# Output of a DFT surrogate (not simulated directly)

Compound  Method  Remark  Result
NaNb0.25Sb0.75O3/LaIn0.25Sc0.75O3 on KTa0.5Nb0.5O3(001)  an ML model of a dielectric-dependent hybrid + SOC  this method failed a lab check  VBO (NaNb0.25Sb0.75O3 relative to LaIn0.25Sc0.75O3) -0.5 eV
β-Al0.5In0.5GaO3–β-Al0.75Ga1.25O3 heterointerface on a (001) β-Al0.5In0.5GaO3 substrate  an ML model of a dielectric-dependent hybrid + SOC  this method failed a lab check  VBO (β-Al0.5In0.5GaO3 relative to β-Al0.75Ga1.25O3) 0.2 eV
lead titanate–SrZr0.25Sn0.75O3 heterointerface on a (001) Sr0.5Pb0.5TiO3 substrate  an ML model of a dielectric-dependent hybrid + SOC  this method failed a lab check  VBO (PbTiO3 relative to SrZr0.25Sn0.75O3) 1.8 eV
strontium titanate–Na0.5Ag0.5SbO3 heterointerface on a (001) BaSnO3 substrate  an ML model of a dielectric-dependent hybrid + SOC  this method failed a lab check  VBO (SrTiO3 relative to Na0.5Ag0.5SbO3) -0.1 eV